Values estimated by a neural network for real and hypothetical materials (not simulated directly):

Q: What does ML-r²SCAN give for Pt₅PdCa₆ (No. 65)?
A: The solar absorptance at zero transmittance is 30.4 %.

Q: What does ML-r²SCAN give for Ni₄NdP₁₂ (No. 204)?
A: The solar absorptance at zero transmittance is 45.6 %.

Q: What does ML-r²SCAN give for Cr₇TiSb₂As₂ (No. 139)?
A: The solar absorptance at zero transmittance is 47.8 %.

Task: estimate the ML-r²SCAN result for Ga₄PrN₂ (No. 12).
Answer: solar absorptance at zero transmittance 51.6 %

Q: What does ML-r²SCAN give for Au₁₀Fe₁₂V₂Al₃Sr (No. 215)?
A: The solar absorptance at zero transmittance is 38.5 %.

Task: estimate the ML-r²SCAN result for Pd₅YGe₂ (No. 71).
Answer: solar absorptance at zero transmittance 39.5 %

Q: What does ML-r²SCAN give for Ca2Rh3MgPr4 (P-4m2)?
A: The solar absorptance at zero transmittance is 43.7 %.

Task: estimate the ML-r²SCAN result for Ba3Rh2Zn (R-3c).
Answer: solar absorptance at zero transmittance 53.9 %

Task: estimate the ML-r²SCAN result for Sn₂AgYb₂ (No. 215).
Answer: solar absorptance at zero transmittance 48.4 %

Q: What does ML-r²SCAN give for HfNZnAl (No. 119)?
A: The solar absorptance at zero transmittance is 44.8 %.

Task: estimate the ML-r²SCAN result for ScCoGa5 (P4/mmm).
Answer: solar absorptance at zero transmittance 42.5 %

Task: estimate the ML-r²SCAN result for Ba₃N (No. 20).
Answer: solar absorptance at zero transmittance 62.5 %

Q: What does ML-r²SCAN give for Ba3Zn9Sn2 (Immm)?
A: The solar absorptance at zero transmittance is 35.0 %.

Q: What does ML-r²SCAN give for Rh₄Sc₂LaCa (No. 143)?
A: The solar absorptance at zero transmittance is 42.6 %.

Q: What does ML-r²SCAN give for SnPdCoTi (No. 216)?
A: The solar absorptance at zero transmittance is 49.4 %.

Q: What does ML-r²SCAN give for RhCuAl2 (P4/mmm)?
A: The solar absorptance at zero transmittance is 35.5 %.

Q: What does ML-r²SCAN give for Ta₂YO₂ (No. 122)?
A: The solar absorptance at zero transmittance is 52.2 %.

Task: estimate the ML-r²SCAN result for CuNbZr (No. 129).
Answer: solar absorptance at zero transmittance 39.6 %

Q: What does ML-r²SCAN give for Ag₂La₅Sb (No. 140)?
A: The solar absorptance at zero transmittance is 40.6 %.

Task: estimate the ML-r²SCAN result for Heusler AlCuAu₂.
Answer: solar absorptance at zero transmittance 20.1 %

Task: estimate the ML-r²SCAN result for Ba₂Si₅Pt₅ (No. 38).
Answer: solar absorptance at zero transmittance 50.6 %

Q: What does ML-r²SCAN give for TiV₃N (No. 44)?
A: The solar absorptance at zero transmittance is 40.4 %.

Task: estimate the ML-r²SCAN result for Ni2PtBr (P4/mmm).
Answer: solar absorptance at zero transmittance 44.0 %

Task: estimate the ML-r²SCAN result for Mn₂PtLa (No. 63).
Answer: solar absorptance at zero transmittance 44.6 %